Approximate values: calculated results with some random noise added.

Approximate HSE06+SOC | the junction between Ga0.625In0.375P and Al0.4375In0.5625P, (001) orientation, at the in-plane lattice constant of GaAs | electron barrier from the first layer into the second | about -0.3 eV
The value we adopt for the approximate r2SCAN segregation energy at the deepest site of the Ir impurity in Ru at T = 900 K is about -0.19 eV.
Here the electron barrier from the lower sheet into the upper for the 2D heterostructure MoSeTe/BiI3 is given by approximate r2SCAN+rVV10 with HSE06 band edges as about 0.86 eV.
For reference, the approximate HSE06 transition level above valence band (0/-1) for a H–Ti defect pair (H_{i}–Ti_{Mg}) in MgO is about 5.90 eV.
Within approximate r2SCAN+rVV10 with HSE06 band edges, the hole barrier from the lower sheet into the upper for the 2D heterostructure ZrNI/BiTeI (remark: this method failed a lab check: barrier for holes) comes to -1.4 eV.
